These calculated values have been blurred a little, so none is exact.

The approximate r²SCAN upper bound to the energy barrier for migration in three dimensions for interstitial helium diffusion in rutile TiO₂ (neutral charge state) is about 1.0 eV.
Checked the approximate r2SCAN+rVV10 with HSE06 band edges valence band offset ΔEv (positive if lower in the substrate) for the monoclinic ScTaO₄(110)/cubic Rb₂PbCl₆(110) interface and got about 0.58 eV.
The entry for Si on N's site next to interstitial H in beta-Si3N4 (P63/m) records the approximate HSE pair binding energy (energy cost of separating the pair) for neutral defects as about 3.09 eV.
The approximate r2SCAN+rVV10 with HSE06 band edges prediction for the conduction band offset ΔEc (positive if lower in the bottom layer) of a bilayer with GeH on top of HfS₂ (remark: unreliable, as it has next to no gap) is 1.80 eV.
The value we adopt for the approximate r2SCAN+rVV10 work of separation W_sep of cubic LaN(100) covered by rhombohedral Bi₂Te₃(0001) is 0.73 J/m^2.
